Estimated by a model fitted to DFT

4H-SiC, nitrogen in place of one carbon atom beside gold substituting for carbon; ML-predicted HSE06 (remark: shallow levels aren't counted); thermodynamic charge transition level (+2/+1) from the valence band 0.46 eV
CdTe in F-43m, Hf in interstitial configuration, q = +4, zinc-blende; surrogate HSE06; hopping barrier for long-range diffusion 1.47 eV
diamond cubic Si, single Si interstitial with the Na interstitial as its nearest neighbour; ML-predicted HSE06; binding energy at E_F = the conduction band's bottom 1.23 eV
bixbyite In2O3, Ga atom occupying an In site paired with an Y_In substitution; estimated HSE06 (remark: shallow levels aren't counted); location of ε(+1/0) above the valence band edge 0.34 eV
InGaZnO4 in P2/m, nearest-neighbour configuration of Zn substituting for O and a single Na interstitial, an ordered alloy; estimated HSE06 (remark: shallow levels aren't counted); transition level above valence band (+1/-1) 2.27 eV
wurtzite GaN, complex of Hf substituting for Ga and a C interstitial; surrogate HSE06; neutral-state association energy 1.46 eV
bulk 2H-MoS2, C at a site normally held by S and Na on the Mo sublattice on neighbouring sites; ML-HSE06; defect-pair binding energy for C_S(-1) + Na_Mo(-1) → C_S–Na_Mo(-2) 0.97 eV
α-quartz GeO2 in P3121, substitutional Al on the Ge site as a nearest neighbour of one Si atom in place of a host O atom; surrogate HSE06 (remark: shallow levels aren't counted); (-2/-3) level measured from the valence band maximum 5.19 eV
cuprite Cu2O, Ru_int in the +1 charge state; ML-r2SCAN; energy barrier for diffusion (excluding formation) 1.01 eV
monoclinic HfO2 in P21/c, Al_Hf-Be_Hf complex; ML-predicted HSE06 (remark: shallow levels aren't counted); 0/-1 level below the conduction band minimum 4.52 eV
tetragonal SrTiO3, complex of Sn at a Sr site and Y replacing a Sr atom; surrogate HSE06 (remark: shallow levels aren't counted); energy of the +3/+1 transition above the valence band top 2.61 eV
ZrO2, K_int^+1, tetragonal; surrogate r2SCAN; kinetic barrier to long-range diffusion 1.7 eV
wurtzite ZnO, Mg on Zn's site next to Si on O's site; estimated HSE06; energy released by the reaction Mg_Zn(0) + Si_O(0) → Mg_Zn–Si_O(0) -0.36 eV
β-Si3N4, complex of substitutional In on the Si site and Zr at a site normally held by Si at nearest-neighbour separation; ML-predicted HSE06 (remark: shallow levels aren't counted); 0/-1 level, VBM-referenced 0.6 eV
HfZrO4 in Pc, aluminum in place of one hafnium atom next to substitutional manganese on the hafnium sublattice, an ordered alloy; estimated HSE06; binding energy (positive if they attract) (Al_Hf(0) + Mn_Hf(+2) → Al_Hf–Mn_Hf(+2)) 0.54 eV
hexagonal La2O3, N_O-S_O complex; estimated HSE06 (remark: shallow levels aren't counted); +5/+3 level, VBM-referenced 1.66 eV